# Properties predicted by machine learning for real and hypothetical materials (not calculations)

When triclinic Mg11CuN2O20H14F8 (P1) is calculated with ML-r2SCAN+rVV10, the shear modulus is 25.6 GPa. We ran ML-DFT-r2SCAN on cubic Cu2LaSr2Si4 (P-43m) and found that its predicted band gap is 0.00 eV. We ran ML-DFT-r2SCAN on triclinic RbTeOF5(2-15) (P1) (from the bulk band edges) and found that its ionization energy is 8.53 eV. When Cd6Sb2AsP (Pnma) is calculated with ML-r2SCAN+rVV10, the predicted band gap is 0.16 eV. When monoclinic CdZnMg4As2P2(001) (Pm) (from the bulk band edges) is calculated with ML-r2SCAN+rVV10, the ionization energy is 4.26 eV. When a-GeSbTe (atomic ratio Ge:Sb:Te = 24:18:58) is calculated with ML-r2SCAN+D3 (remark: a learned potential made the glass), the formation energy is 0.02 eV/atom. When F-43m YPtSb(110) on P-4m2 Ga2AsP(112) [zincblende (110)] is calculated with ML-r2SCAN+rVV10 with HSE06 band edges, the valence offset (film less substrate) is 0.89 eV. When Pt3Sn(111)/NbSi2(0001) (C40 structure) is calculated with ML-r2SCAN+rVV10 (remark: this method failed a lab check), the work of separation is 3.81 J/m². When a dilute Pt dopant in cubic iridium (Fm-3m) is calculated with ML-DFT-r2SCAN, the heat of solution from its element is 0.26 eV. When N on the Zr site (NZr) in cubic zirconium(IV) nitride (Fd-3m) is calculated with ML-DFT-HSE06 (remark: further charges may be stable), the transition level above valence band (+1/0) is 1.00 eV. We ran ML-DFT-r2SCAN on orthorhombic Ti4HfGe3O13 (P212121) and found that its bulk modulus is 62 GPa. When a neutral Te-site vacancy (VTe) in tetragonal AgBiTe2 (P4122) (under tellurium-rich conditions) is calculated with ML-r2SCAN+rVV10, the formation energy is 1.61 eV. We ran ML-r2SCAN with HSE06 band edges on P on the Al site (PAl) in tetragonal AlGaP2 (P-4m2) (remark: further charges may be stable) and found that its transition level above valence band (0/-1) is 2.11 eV. When Si0.8125Ge0.1875/Si0.46875Ge0.53125 on Si0.75Ge0.25(001) is calculated with ML-HSE06 + spin-orbit coupling (remark: this method failed a lab check), the electron barrier from the first layer into the second is 0.20 eV. We ran ML-r2SCAN, quasi-harmonic to first order on tetragonal copper gallium sulfide (I-42d) and found that its mean linear thermal expansion at 300 K by r2SCAN is 9.3 10⁻⁶/K. We ran ML-DFT-HSE06 on cubic W2Ga3Na3O12(110) (Ia-3d) (from the bulk band edges) and found that its ionization energy is 7.85 eV. When a-Ge–Ti–Al–O–N (17.9 at.% Ge, 16 at.% Ti, 3.4 at.% Al, 42.7 at.% O and 20.1 at.% N) is calculated with ML-DFT-r2SCAN (remark: a learned potential made the glass), the formation energy is -1.97 eV/atom. We ran ML-r2SCAN+U on monoclinic Al2Se5P (C2/c) (temperature: 300 K) and found that its isotopically pure lattice thermal conductivity is 1.78 W/(m K). We ran ML-DFT-r2SCAN on tetragonal AuCuPd4Ni2(100) (P4/mmm) and found that its surface energy is 1.66 J/m². When rhombohedral CeCa2O4(10-14) (R32) (from the bulk band edges) is calculated with ML-DFT-HSE06, the ionization energy is 5.68 eV. We ran ML-DFT-r2SCAN on the AuMo–Al2O3 interface (remark: a learned potential made the glass; this method failed a lab check) and found that its effective work function is 4.51 eV. We ran ML-DFT-r2SCAN on a-La–Mg–Si–Ti–O–N (18.3 at.% La, 11.9 at.% Mg, 11.1 at.% Si, 1.3 at.% Ti, 44.2 at.% O and 13.2 at.% N) (remark: a learned potential made the glass) and found that its formation energy is -2.79 eV/atom. When monoclinic Sn2Be2AsP3 (Pc) is calculated with ML-DFT-r2SCAN, the predicted band gap is 1.01 eV. We ran ML-DFT-r2SCAN on rhombohedral AlNi4Si3 (R3) and found that its plasma frequency is 3.28 eV. When the (01-12) surface of Sb3Se3F3 (R-3) is calculated with ML-r2SCAN+rVV10, the ionization energy is 5.59 eV. When hexagonal Pd2GaIn4Y (P-62m) is calculated with ML-r2SCAN, quasi-harmonic to first order, the mean linear thermal expansion at 300 K by r2SCAN is 15.8 10⁻⁶/K. We ran ML-DFT-PBEsol on orthorhombic SbLa3C4(201) (Cmmm) and found that its work function is 2.74 eV. We ran ML-r2SCAN+rVV10 on rhombohedral Ge3Te4(0001) (R-3m) and found that its surface energy is 0.19 J/m². We ran ML-DFT-r2SCAN on a neutral Se-site vacancy (VSe) in triclinic Ti4W2LiNa3Se8 (P-1) (under selenium-rich conditions) and found that its formation energy is 3.85 eV. When a dilute Zn dopant in hexagonal lanthanum (P63/mmc) is calculated with ML-DFT-r2SCAN, the heat of solution from its element is -0.20 eV. When amorphous W86Ti14 oxide is calculated with ML-DFT-r2SCAN (remark: a learned potential made the glass), the static dielectric constant is 12.9. When trigonal Be2LiK3H8 (P-3m1) is calculated with ML-DFT-r2SCAN, the hole mass is 2.06 m_e.